Calculated results with some random noise added

* monoclinic hafnium oxide, Cu–Ba defect pair (Cu_i–Ba_Hf): approximate HSE06 binding energy for (Ba_Hf–Cu_i)• from Ba_Hf′ + Cu_i•• (positive if bound) 0.84 eV